Output of a DFT surrogate for known or invented materials (not first-principles results):

Calculations on Sc3CuN (space group Cmcm) with ML-r2SCAN yield a phonon-limited resistivity at 300 K of 93 μΩ cm.
With ML-r2SCAN, we obtain for Hf3ZrN3 (space group I-43m) a phonon-limited resistivity at 300 K of 84 μΩ cm.